Output of a DFT surrogate for materials that may not exist:

ordered Sr2.5Ca2.5Fe4S11 (space group No. 63) was studied in ML-r2SCAN+rVV10 and HSE06, where its strongest infrared line equals 316 cm-1. gallium(III) telluride (space group No. 70) was studied in ML-r2SCAN+rVV10 and r2SCAN, where its strongest infrared line equals 183 cm-1. Within ML-r2SCAN, Mg3Nb2O8 (space group No. 12) is found to have a strongest infrared line of 630 cm-1. Within ML-r2SCAN+rVV10 and r2SCAN, BiNa3Te6Tm2 (space group No. 113) is found to have a strongest infrared line of 98 cm-1. Within ML-r2SCAN+rVV10 and r2SCAN, InO2 (space group No. 186) is found to have a strongest infrared line of 349 cm-1. BiCoO6Te (space group No. 149) was studied in ML-r2SCAN+U, where its strongest infrared line equals 540 cm-1. Li3Pb2NpS6 (space group C2/m) was studied in ML-r2SCAN, where its strongest infrared line equals 176 cm-1. Within ML-r2SCAN and HSE06, F30Ir3Mg5Pt2 (space group No. 148) is found to have a strongest infrared line of 557 cm-1. zirconium tungstate (space group No. 2) was studied in ML-r2SCAN, where its strongest infrared line equals 713 cm-1. Within ML-r2SCAN, FeNiP2Ti2 (space group No. 160) is found to have a strongest infrared line of 338 cm-1. Ni2O5Pr4S5Sr2 (space group No. 156) was studied in ML-r2SCAN+U and HSE06, where its strongest infrared line equals 300 cm-1. Within ML-r2SCAN, Cu2MoRbSe4 (space group No. 40) is found to have a strongest infrared line of 285 cm-1. Within ML-r2SCAN, ScTa3(PO4)6 (space group R3) is found to have a strongest infrared line of 971 cm-1. BeSnAsP (space group I212121) was studied in ML-r2SCAN, where its strongest infrared line equals 525 cm-1. BK3Se3 (space group No. 176) was studied in ML-r2SCAN+rVV10 and r2SCAN, where its strongest infrared line equals 696 cm-1. Within ML-r2SCAN+U and HSE06, CoF8K6 (space group No. 225) is found to have a strongest infrared line of 251 cm-1. Ge3O4 (space group No. 55) was studied in ML-r2SCAN, where its strongest infrared line equals 380 cm-1. Within ML-r2SCAN, AsRhS (space group No. 29) is found to have a strongest infrared line of 303 cm-1. Within ML-r2SCAN, As2S2Te (space group No. 15) is found to have a strongest infrared line of 232 cm-1. Co2NbO7P (space group No. 8) was studied in ML-r2SCAN+U and HSE06, where its strongest infrared line equals 906 cm-1. Within ML-r2SCAN, Na7SbO6 (space group R3) is found to have a strongest infrared line of 423 cm-1. Within ML-r2SCAN, HgLa2MoO7 (space group Pm) is found to have a strongest infrared line of 492 cm-1. Al4Ca3H12O3 (space group No. 36) was studied in ML-r2SCAN, where its strongest infrared line equals 1077 cm-1. Within ML-r2SCAN, In2IrMg6O21Ta4 (space group No. 12) is found to have a strongest infrared line of 444 cm-1.